Estimated by a model fitted to DFT

Formula, Method, Remark, Ideal work of separation [J/m^2]
full-Heusler Co₂FeAl(111)/1T-PtTe₂(0001), ML-predicted r2SCAN+rVV10, -, 2.61
I41/amd Sn(110) on Fddd Sc2S3(001), ML-predicted r2SCAN+rVV10, this method failed a lab check: work of separation, 0.65